* SrIn2O4 (Pnma), at 300 K: ML-r2SCAN heat-capacity-weighted mean anharmonic linewidth relative to frequency (%) 2.02